Rough figures, taken from calculations and perturbed at random

Task: estimate the approximate HSE06 result for a B-vacancy complex in Si.
Answer: transition level below conduction band (+1/0) 1.18 eV

Task: estimate the approximate HSE06 result for a complex of a substitutional Ga impurity at the Zn site and a substitutional N impurity at the O site in ZnO.
Answer: transition level below conduction band (+1/0) 2.5 eV

Task: estimate the approximate HSE06 result for N on O's site next to Na on Cu's site in Cu2O (space group Pn-3m).
Answer: transition level below conduction band (0/-1) 1.36 eV

Q: What does approximate HSE06 give for a complex of a substitutional Mg impurity at the Al site and interstitial H in rhombohedral LaAlO₃?
A: The transition level below conduction band (+1/0) is 4.61 eV.